Estimates for ideal, clean interfaces

| compound | method | remark | work of separation W_sep [J/m2] |
|---|---|---|---|
| I4/mmm VNi3(112) on Pnma TcP3(100) | surrogate r2SCAN+rVV10 | this method failed a lab check: work of separation | 3.58 |
| R-3m As(0001) on R-3m RbTmS2(10-14) | surrogate r2SCAN+rVV10 | this method failed a lab check: work of separation | 0.34 |
| orthorhombic SrBi2Ta2O9(100) with an orthorhombic ZrGe(110) overlayer | surrogate r2SCAN+rVV10 | this method failed a lab check: work of separation | 2.25 |
| cubic NaH(100) with a cubic ZnGa2O4(100) overlayer | surrogate r2SCAN+rVV10 | - | 1.18 |
| cubic Ni3Si(111) with a cubic TiRe(111) overlayer | surrogate r2SCAN+rVV10 | - | 4.39 |
| trigonal CaMg2N2(0001) with a rhombohedral B6As(0001) overlayer | surrogate r2SCAN+rVV10 | - | 1.91 |
| V(110) on a LaPO4(010) substrate | surrogate r2SCAN+rVV10 | this method failed a lab check: a work of adhesion's change between two substrates | 0.97 |
| tetragonal BaSe3(100) with a tetragonal AgAlTe2(101) overlayer | surrogate r2SCAN+rVV10 | - | 0.35 |